Properties predicted by machine learning for real and hypothetical materials:

Within ML-HSE, a (100)-oriented triclinic CaTiF6 surface in P-1, triclinic (from the bulk band edges) is found to have an ionization potential of 11.22 eV. Within ML-r²SCAN+rVV10, 1L PbI2/Pt3Sn(111) is found to have an energy per unit area to separate the interface into unrelaxed slabs of 0.34 J/m2. Cd(i) migration in cubic ordered CdTe0.25S0.75 in P-43m, cubic (ion charge: 2, path: the easiest) was studied in ML-r²SCAN+rVV10 on a learned potential's paths, where its migration energy equals 0.42 eV. Palladium dissolved at low concentration in cubic Co in Im-3m, cubic was studied in ML-r²SCAN, where its enthalpy of solution from the pure element equals 0.57 eV. BiInO3(110)/LaN(100) was studied in ML-r²SCAN+rVV10 with HSE06 band edges, where its valence band offset of BiInO3 with respect to LaN equals -1.76 eV. Within ML-HSE06+SOC, the Al0.1875Ga0.8125As0.875P0.125/GaP0.4375As0.5625 heterojunction grown on GaP(110) (remark: this method failed a lab check) is found to have a valence band offset of Al0.1875Ga0.8125As0.875P0.125 with respect to GaAs0.5625P0.4375 of 0.11 eV. monoclinic Ba2O3 in Pm, monoclinic was studied in ML-r²SCAN, where its estimated energy band gap equals 2.64 eV. a (10-11)-oriented trigonal EuAlGaAsP surface in P-31m, trigonal was studied in ML-r²SCAN+rVV10, where its surface formation energy equals 0.90 J/m2. P2/c ScNbO4(010) on P42/mnm SnO2(100) was studied in ML-r²SCAN+rVV10 with HSE06 band edges, where its valence band offset of ScNbO4 with respect to SnO2 equals 0.16 eV. W(110)/NbN(001) was studied in ML-r²SCAN+rVV10 (remark: this method failed a lab check), where its work of separation (WoS) equals 3.49 J/m2. a (100)-oriented orthorhombic CdSbN surface in Pna2_1, orthorhombic was studied in ML-r²SCAN, where its ionization potential equals 4.49 eV. AlGaN2(000-1) with a Ti2AlN overlayer was studied in ML-r²SCAN with HSE06 band edges (remark: this method failed a lab check), where its n-type barrier height equals 0.61 eV. Within ML-r²SCAN, rhombohedral KNa(VO3)2 in R-3, rhombohedral is found to have a bulk elastic modulus of 38.7 GPa. Within ML-r²SCAN, trigonal ThRh3Au2 in P-3m1, trigonal is found to have an estimated energy band gap of 0.00 eV. rhombohedral LaY2Pd2Al7 in R-3m, rhombohedral was studied in ML-r²SCAN, where its shear modulus equals 63 GPa. Within ML-r²SCAN and r²SCAN+rVV10, cubic K21Rb3Nb8Te4S28 in I-43m, cubic is found to have a static dielectric constant κ of 6.6. amorphous Te-As-Se (30 at.% As and 13 at.% Se, balance Te) was studied in ML-r²SCAN+D3 (remark: a learned potential made the glass), where its estimated band gap Eg excluding band-tail states equals 1.04 eV. Within ML-HSE06+SOC, the Ga0.8125In0.1875Sb/GaSb0.625P0.375 heterojunction grown on InP(110) (remark: this method failed a lab check) is found to have a valence band offset of In0.1875Ga0.8125Sb with respect to GaP0.375Sb0.625 of 0.56 eV. Within ML-r²SCAN on a learned potential's paths, vacancy-mediated vanadium self-diffusion in orthorhombic Sr3V3Cr2GaRu3 in Immm, orthorhombic (path: the easiest) is found to have a migration energy of 1.64 eV. Within ML-r²SCAN+rVV10 with HSE06 band edges, HfS2(0001)/SrN6(011) is found to have a valence band offset of HfS2 with respect to SrN6 of 0.22 eV. ZrPtGe(100)/BiOF(001) was studied in ML-r²SCAN+rVV10 with HSE06 band edges (remark: this method failed a lab check), where its n-type barrier height equals 0.48 eV. Within ML-r²SCAN, a (211)-oriented cubic Mn3Ni surface in Pm-3n, cubic is found to have a surface formation energy of 1.83 J/m2. Within ML-r²SCAN+rVV10, a (110)-oriented tetragonal LaCr4C4 surface in I4/m, tetragonal is found to have an E_vac − EF of 2.17 eV. monoclinic Pb2Fe2O5 in C2, monoclinic was studied in ML-HSE, where its estimated energy band gap equals 3.49 eV. PSe2F in Imma was studied in ML-r²SCAN, where its bulk elastic modulus equals 12.7 GPa. Interstitial O (O(i)) in rhombohedral ZnInAlO4 in R3m, rhombohedral was studied in ML-HSE (remark: further charges may be stable), where its (+/0) thermodynamic transition level above the valence band edge equals 0.91 eV. amorphous Sn56Zn23W21 oxide was studied in ML-r²SCAN with HSE06's shift (remark: a learned potential made the glass; this method failed a lab check), where its estimated optical gap E_opt from Tauc extrapolation equals 3.35 eV. The (111) surface of HfMn3C in Pm-3m was studied in ML-r²SCAN, where its E_vac − EF equals 4.52 eV. Within ML-HSE, trigonal TbLaO3 in P3, trigonal (remark: 4f levels left out) is found to have an estimated energy band gap of 5.67 eV. Within ML-r²SCAN+rVV10, amorphous Ge-Ag-Te (30 at.% Ag and 21 at.% Te, balance Ge) (remark: a learned potential made the glass) is found to have a material density of 6.67 g/cm³. Within ML-r²SCAN+rVV10, a LaSF(001)/HfN(100) junction (remark: this method failed a lab check) is found to have a work of interfacial separation of 1.32 J/m2.